ZnWO₃F₂ (P2₁/m, No. 11) was studied in ML-r2SCAN, where its effective mass of holes equals 3.3 m0.
Within ML-r2SCAN+rVV10, Au₃NbTe₂S₂ (Cmm2, No. 35) is found to have an effective mass of holes of 0.43 m0.
Within ML-r2SCAN, BaIrMoO₆ (P312, No. 149) is found to have an effective mass of holes of 3.17 m0.
C₁₄H₉Cl₂NO₅ (P1̄, No. 2) was studied in ML-r2SCAN+rVV10, where its effective mass of holes equals 8.2 m0.
Within ML-r2SCAN, CsHgHF6 (Cm) is found to have an effective mass of holes of 7.2 m0.
Li₁₈Ca₂MgO₁₂ (P4₂/nmc, No. 137) was studied in ML-r2SCAN, where its effective mass of holes equals 3.6 m0.
C₁₀H₁₆Cl₆ (C2/c, No. 15) was studied in ML-r2SCAN+rVV10, where its effective mass of holes equals 6.2 m0.
Sb₄(P₂S₆)₃ (P2₁/c, No. 14) was studied in ML-r2SCAN+rVV10, where its effective mass of holes equals 2.12 m0.